A fitted model's guesses for possibly hypothetical materials (not calculations).

ML-r²SCAN+rVV10 with HSE06 band edges gives Rh(001) on ZnO(10−10) a barrier height ΦBn of 0.4 eV.

ML-r²SCAN+rVV10 with HSE06 band edges predicts that Ti(0001) on AlF₃(01−12) has a barrier height ΦBn of 2.9 eV.

ML-r²SCAN+rVV10 with HSE06 band edges predicts that RuAl(110) on Ca-terminated CaSnO₃(010) has a barrier height ΦBn of 0.4 eV.

ML-r²SCAN+rVV10 with HSE06 band edges predicts that W(110) on LaOCl(001) has a barrier height ΦBn of 1.6 eV.

ML-r²SCAN+rVV10 with HSE06 band edges gives Ag(001) on YPO₄(100) a barrier height ΦBn of 3.4 eV.

ML-r²SCAN+rVV10 with HSE06 band edges gives Ti(0001) on WO3(010) (monoclinic tungsten trioxide structure) a barrier height ΦBn of 0.0 eV.

ML-r²SCAN+rVV10 with HSE06 band edges gives Pt(111) on ThO₂(110) a barrier height ΦBn of 4.0 eV.

ML-r²SCAN+rVV10 with HSE06 band edges predicts that TiN(001) on tetragonal zirconia-structured ZrO₂(101) has a barrier height ΦBn of 1.1 eV.

ML-r²SCAN+rVV10 with HSE06 band edges predicts that Hf(0001) on CaCO₃(10−14) has a barrier height ΦBn of 2.5 eV.

ML-r²SCAN+rVV10 with HSE06 band edges gives Co(0001) on SiC(10−10) (4H structure) a barrier height ΦBn of 1.6 eV.

ML-r²SCAN+rVV10 with HSE06 band edges gives Cu(111) on BaF₂(111) a barrier height ΦBn of 3.6 eV.

ML-r²SCAN+rVV10 with HSE06 band edges gives Ni(111) on Na₂O(111) a barrier height ΦBn of 2.5 eV.